Machine-learning estimates, not calculations

Task: estimate the ML-estimated r²SCAN+rVV10 result for a Mg(10-11)/SrHg(110) stack.
Answer: work of interfacial separation 1.26 J m-2